# Approximate values from a learned model

1. Mn(PO$_{4}$)(OH) (P$\bar{1}$, triclinic): ML-r2SCAN meta-GGA hole mass 3.06 m_e
2. (Ga$_{2}$O)(SO$_{2}$F$_{2}$)$_{3}$ (P1, triclinic), (012) slab: ML-r²SCAN+rVV10 surface energy 0.25 J/m2
3. cubic KF (100)/cubic AlSb (110) stack: ML-r²SCAN+rVV10 (remark: this method failed a lab check) work of separation 0.36 J/m²
4. ScTcGe$_{2}$ (Immm, orthorhombic), (101) slab: ML-RPBE adsorption energy of Cl by RPBE -1.86 eV
5. non-crystalline SiLaAlO$_{x}$ (Si:La:Al = 52:40:8): ML-r²SCAN+rVV10 (remark: a learned potential made the glass) Young's modulus 77 GPa
6. Ti18Cd3B24C (P-6m2): ML-r2SCAN meta-GGA resistivity at 300 K 21.0 μΩ cm
7. cubic Al (100)/cubic Rb$_{2}$Se (110) stack: ML-r²SCAN+rVV10 (remark: this method failed a lab check) work of separation 0.59 J/m²
8. SiGe covered by a-Zr$_{0.7}$Mg$_{0.3}$O$_{1.7}$: ML-r²SCAN with hybrid band edges (remark: a learned potential made the glass; this method failed a lab check) electron barrier 1.83 eV
9. PdPb$_{2}$/AlGaN$_{2}$ (10$\bar{1}$0) interface: ML-r2SCAN meta-GGA interface energy 1.85 J/m²
10. Suzuki phase Li$_{6}$MgF$_{8}$: ML-r2SCAN meta-GGA (remark: without LO-TO splitting) highest zone-center phonon 560 cm-1
11. Au (111)/KBr (001): ML-r²SCAN+rVV10 with HSE06 band edges electron barrier 3.19 eV
12. In$_{x}$Ga$_{1-x}$As (x = 0.6875)/MgSe$_{1-x}$Te$_{x}$ (x = 0.75) heterostructure on InP(110): ML-HSE06 + SOC (remark: this method failed a lab check) electron barrier from the first layer into the second 1.19 eV